The Nb–O exchange defect in orthorhombic MoNbY2La2O8 (No. 40) (charge: 0) was studied in ML-r2SCAN, where its formation energy of a close antisite pair equals 7.0 eV.

Within ML-r2SCAN, B and C on each other's sites in C8H11BO4 (P-1) (charge: 0) is found to have a formation energy of a close antisite pair of 2.0 eV.

Within ML-r2SCAN, the Sn–Zn exchange defect in rhombohedral zinc metastannate (No. 148) (charge: 0) is found to have a formation energy of a close antisite pair of 0.6 eV.

Within ML-r2SCAN, the Co–Al exchange defect in orthorhombic Al2Co3 (No. 62) (charge: 0) is found to have a formation energy of a close antisite pair of 0.6 eV.

Within ML-r2SCAN, the Zn–Ga exchange defect in tetragonal Zn2GaCo5B2 (No. 127) (charge: 0) is found to have a formation energy of a close antisite pair of 0.3 eV.

Within ML-r2SCAN, the P–N exchange defect in rhombohedral Ti4P3N (No. 166) (charge: 0) is found to have a formation energy of a close antisite pair of 2.6 eV.

The N–Al exchange defect in orthorhombic AlNOF4 (No. 63) (charge: 0) was studied in ML-r2SCAN+rVV10, where its formation energy of a close antisite pair equals 5.4 eV.

Cu and La on each other's sites in LaCuOS (P4/nmm) (charge: 0) was studied in ML-r2SCAN, where its formation energy of a close antisite pair equals 6.7 eV.

Within ML-r2SCAN+U, P and In on each other's sites in InPO3 (Pnma) (charge: 0) is found to have a formation energy of a close antisite pair of 3.3 eV.

The O–Zn exchange defect in beta-zinc orthoarsenite (charge: 0) was studied in ML-r2SCAN, where its formation energy of a close antisite pair equals 5.2 eV.

Within ML-r2SCAN, the Li–Cu exchange defect in tetragonal Cu2Li2O3 (No. 141) (charge: 0) is found to have a formation energy of a close antisite pair of 0.6 eV.

Within ML-r2SCAN+rVV10, Ag and Cd on each other's sites in AgCd2AlTe4 (I-42m) (charge: 0) is found to have a formation energy of a close antisite pair of 0.2 eV.

Within ML-r2SCAN, the Ge–Ni exchange defect in hexagonal In2Ni3Ge (No. 191) (charge: 0) is found to have a formation energy of a close antisite pair of 1.7 eV.

Ti and Zn on each other's sites in ZnTiO3 (R3c) (charge: 0) was studied in ML-r2SCAN, where its formation energy of a close antisite pair equals 0.5 eV.

Zr and Pt on each other's sites in Zr5Pt3C (P-3m1) (charge: 0) was studied in ML-r2SCAN, where its formation energy of a close antisite pair equals 2.5 eV.

The Fe–Nb exchange defect in hexagonal Al6Fe6Nb (No. 191) (charge: 0) was studied in ML-r2SCAN, where its formation energy of a close antisite pair equals 1.4 eV.

The C–Br exchange defect in orthorhombic CBr (No. 62) (charge: 0) was studied in ML-r2SCAN, where its formation energy of a close antisite pair equals 4.8 eV.

The In–V exchange defect in tetragonal indium vanadate (No. 88) (charge: 0) was studied in ML-r2SCAN, where its formation energy of a close antisite pair equals 3.2 eV.

Within ML-r2SCAN, the Al–Ir exchange defect in orthorhombic AlIr2 (No. 62) (charge: 0) is found to have a formation energy of a close antisite pair of 1.4 eV.

The S–Zn exchange defect in hexagonal zinc sulfide (No. 186) (charge: 0) was studied in ML-r2SCAN+rVV10, where its formation energy of a close antisite pair equals 7.4 eV.

Co and V on each other's sites in Th8Co3VSe4 (R-3m) (charge: 0) was studied in ML-r2SCAN+rVV10, where its formation energy of a close antisite pair equals 0.1 eV.

The B–Co exchange defect in orthorhombic CuCo9Mn2B6 (No. 65) (charge: 0) was studied in ML-r2SCAN, where its formation energy of a close antisite pair equals 2.7 eV.

The Si–Pd exchange defect in tetragonal Pd2YSi2 (No. 139) (charge: 0) was studied in ML-r2SCAN, where its formation energy of a close antisite pair equals 1.7 eV.

The Cu–Mg exchange defect in cubic TlMg2Cu (No. 225) (charge: 0) was studied in ML-r2SCAN, where its formation energy of a close antisite pair equals 0.4 eV.

Within ML-r2SCAN+rVV10, Al and Sc on each other's sites in ScAl4Sb5 (Imm2) (charge: 0) is found to have a formation energy of a close antisite pair of 0.1 eV.

Within ML-r2SCAN, Y and Al on each other's sites in Y13Al2 (P-1) (charge: 0) is found to have a formation energy of a close antisite pair of 1.2 eV.

The Ge–Y exchange defect in trigonal GeY4Te7 (No. 164) (charge: 0) was studied in ML-r2SCAN+rVV10, where its formation energy of a close antisite pair equals 1.0 eV.

Within ML-r2SCAN, Hf and Si on each other's sites in Hf2RuSi2 (Immm) (charge: 0) is found to have a formation energy of a close antisite pair of 3.6 eV.

Ti and Y on each other's sites in Y2TiO5 (C2/c) (charge: 0) was studied in ML-r2SCAN+U, where its formation energy of a close antisite pair equals 1.7 eV.

Within ML-r2SCAN, the Ge–Se exchange defect in tetragonal GeSeS3 (No. 121) (charge: 0) is found to have a formation energy of a close antisite pair of 2.2 eV.

The Pd–Sb exchange defect in orthorhombic Pd2Sb (No. 62) (charge: 0) was studied in ML-r2SCAN, where its formation energy of a close antisite pair equals 2.1 eV.

Within ML-r2SCAN, the In–Sc exchange defect in tetragonal Ga4InSc5 (No. 123) (charge: 0) is found to have a formation energy of a close antisite pair of 1.0 eV.